Neural-network predictions for possibly hypothetical materials

- Fr3W2NCl10 [I4/mmm]: ML-r2SCAN+U+rVV10 electron effective mass in the ab plane 3 mₑ
- Cs3Li2GaMo4O16 [I-42d]: ML-DFT (r2SCAN) electron effective mass in the ab plane 6 mₑ
- Ba4YKW2O12 [P4/mmm]: ML-DFT (r2SCAN) electron effective mass in the ab plane 0.6 mₑ
- Fr2LiAlF6 [P-3m1]: ML-DFT (r2SCAN) electron effective mass in the ab plane 0.4 mₑ
- Cs2Sr2BiAs [P4mm]: ML-r2SCAN+rVV10 electron effective mass in the ab plane 0.21 mₑ
- Ta3GaP6O24 [R3]: ML-DFT (r2SCAN) electron effective mass in the ab plane 7 mₑ
- germanium(II) selenide [R3m]: ML-r2SCAN+rVV10 electron effective mass in the ab plane 0.22 mₑ
- Li2InSnF8 [P42/mnm]: ML-DFT (r2SCAN) electron effective mass in the ab plane 1.8 mₑ